Within ML-DFT-r2SCAN, amorphous SiO2/HfO2 with an oxide layer of 50% Gd and 50% Ta (remark: a learned potential made the glass; this method failed a lab check; the HfO2 is largely crystalline) is found to have a Vt shift of -0.21 V.
Within ML-DFT-r2SCAN, the a-SiO2/a-HfO2 heterostructure with a ternary oxide interlayer of 75 cation% Y and 25 cation% Mo (remark: a learned potential made the glass; this method failed a lab check; the HfO2 is largely crystalline) is found to have a Vt shift of -0.32 V.
the a-SiO2/a-HfO2 heterostructure with a ternary oxide interlayer of 75 cation% P and 25 cation% Mg was studied in ML-DFT-r2SCAN (remark: a learned potential made the glass; this method failed a lab check; the HfO2 is largely crystalline), where its Vt shift equals -0.41 V.
the a-SiO2/a-HfO2 heterostructure with a ternary oxide interlayer of 50 cation% Nb and 50 cation% Pb was studied in ML-DFT-r2SCAN (remark: a learned potential made the glass; this method failed a lab check; the HfO2 is largely crystalline), where its Vt shift equals -0.50 V.
the a-SiO2/a-HfO2 heterostructure with a ternary oxide interlayer of 75 cation% La and 25 cation% Sn was studied in ML-DFT-r2SCAN (remark: a learned potential made the glass; this method failed a lab check; the HfO2 is largely crystalline), where its Vt shift equals -0.53 V.
Within ML-DFT-r2SCAN, the a-SiO2/a-HfO2 heterostructure with a ternary oxide interlayer of 50 cation% Ba and 50 cation% W (remark: a learned potential made the glass; this method failed a lab check; the HfO2 is largely crystalline) is found to have a Vt shift of -0.82 V.
a stack with Tl oxide between amorphous SiO2 and amorphous HfO2 at a coverage of 10.9×10¹⁴ cations/cm² was studied in ML-DFT-r2SCAN (remark: a learned potential made the glass; this method failed a lab check; the HfO2 is largely crystalline), where its Vt shift equals -1.16 V.
amorphous SiO2/HfO2 with an oxide layer of 75% Lu and 25% La was studied in ML-DFT-r2SCAN (remark: a learned potential made the glass; this method failed a lab check; the HfO2 is largely crystalline), where its Vt shift equals -0.35 V.
Within ML-DFT-r2SCAN, amorphous SiO2/HfO2 with an oxide layer of 50% Sc and 50% Nb (remark: a learned potential made the glass; this method failed a lab check; the HfO2 is largely crystalline) is found to have a Vt shift of -0.11 V.
Within ML-DFT-r2SCAN, amorphous SiO2/HfO2 with an oxide layer of 75% C and 25% Al (remark: a learned potential made the glass; this method failed a lab check; the HfO2 is largely crystalline) is found to have a Vt shift of -0.36 V.
the a-SiO2/a-HfO2 heterostructure with a ternary oxide interlayer of 75 cation% V and 25 cation% Hg was studied in ML-DFT-r2SCAN (remark: a learned potential made the glass; this method failed a lab check; the HfO2 is largely crystalline), where its Vt shift equals -0.45 V.
Within ML-DFT-r2SCAN, the a-SiO2/a-HfO2 heterostructure with a ternary oxide interlayer of 75 cation% Te and 25 cation% Ba (remark: a learned potential made the glass; this method failed a lab check; the HfO2 is largely crystalline) is found to have a Vt shift of -0.99 V.
the a-SiO2/a-HfO2 heterostructure with a ternary oxide interlayer of 50 cation% Al and 50 cation% Sn was studied in ML-DFT-r2SCAN (remark: a learned potential made the glass; this method failed a lab check; the HfO2 is largely crystalline), where its Vt shift equals 0.05 V.
amorphous SiO2/HfO2 with an oxide layer of 75% Y and 25% B was studied in ML-DFT-r2SCAN (remark: a learned potential made the glass; this method failed a lab check; the HfO2 is largely crystalline), where its Vt shift equals -0.31 V.
the a-SiO2/a-HfO2 heterostructure with a ternary oxide interlayer of 50 cation% Ge and 50 cation% W was studied in ML-DFT-r2SCAN (remark: a learned potential made the glass; this method failed a lab check; the HfO2 is largely crystalline), where its Vt shift equals -0.20 V.
the a-SiO2/a-HfO2 heterostructure with a ternary oxide interlayer of 75 cation% Sr and 25 cation% Ta was studied in ML-DFT-r2SCAN (remark: a learned potential made the glass; this method failed a lab check; the HfO2 is largely crystalline), where its Vt shift equals -0.93 V.
Within ML-DFT-r2SCAN, amorphous SiO2/HfO2 with an oxide layer of 75% Ce and 25% Y (remark: a learned potential made the glass; this method failed a lab check; the HfO2 is largely crystalline) is found to have a Vt shift of -0.46 V.
Within ML-DFT-r2SCAN, amorphous SiO2/HfO2 with an oxide layer of 75% Sc and 25% Ge (remark: a learned potential made the glass; this method failed a lab check; the HfO2 is largely crystalline) is found to have a Vt shift of -0.12 V.
the a-SiO2/a-HfO2 heterostructure with a ternary oxide interlayer of 75 cation% Eu and 25 cation% Be was studied in ML-DFT-r2SCAN (remark: a learned potential made the glass; this method failed a lab check; the HfO2 is largely crystalline), where its Vt shift equals -0.34 V.
Within ML-DFT-r2SCAN, the a-SiO2/a-HfO2 heterostructure with a ternary oxide interlayer of 50 cation% Tm and 50 cation% Y (remark: a learned potential made the glass; this method failed a lab check; the HfO2 is largely crystalline) is found to have a Vt shift of -0.32 V.
the a-SiO2/a-HfO2 heterostructure with a ternary oxide interlayer of 75 cation% Nb and 25 cation% In was studied in ML-DFT-r2SCAN (remark: a learned potential made the glass; this method failed a lab check; the HfO2 is largely crystalline), where its Vt shift equals -0.18 V.
the a-SiO2/a-HfO2 heterostructure with a ternary oxide interlayer of 75 cation% P and 25 cation% Sr was studied in ML-DFT-r2SCAN (remark: a learned potential made the glass; this method failed a lab check; the HfO2 is largely crystalline), where its Vt shift equals -0.62 V.
amorphous SiO2/HfO2 with an oxide layer of 50% Ca and 50% Yb was studied in ML-DFT-r2SCAN (remark: a learned potential made the glass; this method failed a lab check; the HfO2 is largely crystalline), where its Vt shift equals -0.60 V.
the a-SiO2/a-HfO2 heterostructure with a ternary oxide interlayer of 75 cation% Ta and 25 cation% Ce was studied in ML-DFT-r2SCAN (remark: a learned potential made the glass; this method failed a lab check; the HfO2 is largely crystalline), where its Vt shift equals -0.38 V.
amorphous SiO2/HfO2 with an oxide layer of 75% Pm and 25% Mg was studied in ML-DFT-r2SCAN (remark: a learned potential made the glass; this method failed a lab check; the HfO2 is largely crystalline), where its Vt shift equals -0.52 V.
Within ML-DFT-r2SCAN, the a-SiO2/a-HfO2 heterostructure with a ternary oxide interlayer of 50 cation% Dy and 50 cation% Ge (remark: a learned potential made the glass; this method failed a lab check; the HfO2 is largely crystalline) is found to have a Vt shift of -0.20 V.
Within ML-DFT-r2SCAN, the a-SiO2/a-HfO2 heterostructure with a ternary oxide interlayer of 75 cation% Yb and 25 cation% Tb (remark: a learned potential made the glass; this method failed a lab check; the HfO2 is largely crystalline) is found to have a Vt shift of -0.31 V.
Within ML-DFT-r2SCAN, the a-SiO2/a-HfO2 heterostructure with a ternary oxide interlayer of 75 cation% V and 25 cation% Te (remark: a learned potential made the glass; this method failed a lab check; the HfO2 is largely crystalline) is found to have a Vt shift of -0.47 V.
Within ML-DFT-r2SCAN, the a-SiO2/a-HfO2 heterostructure with a ternary oxide interlayer of 75 cation% Ge and 25 cation% Dy (remark: a learned potential made the glass; this method failed a lab check; the HfO2 is largely crystalline) is found to have a Vt shift of -0.13 V.
Within ML-DFT-r2SCAN, the a-SiO2/a-HfO2 heterostructure with a ternary oxide interlayer of 50 cation% Ce and 50 cation% P (remark: a learned potential made the glass; this method failed a lab check; the HfO2 is largely crystalline) is found to have a Vt shift of -0.58 V.
a stack with a mixed oxide of cerium (50%) and cesium (50%) between amorphous SiO2 and amorphous HfO2 at a coverage of 3.6×10¹⁴ cations/cm² was studied in ML-DFT-r2SCAN (remark: a learned potential made the glass; this method failed a lab check; the HfO2 is largely crystalline), where its Vt shift equals -1.01 V.
the a-SiO2/a-HfO2 heterostructure with a ternary oxide interlayer of 75 cation% Al and 25 cation% Sn was studied in ML-DFT-r2SCAN (remark: a learned potential made the glass; this method failed a lab check; the HfO2 is largely crystalline), where its Vt shift equals 0.09 V.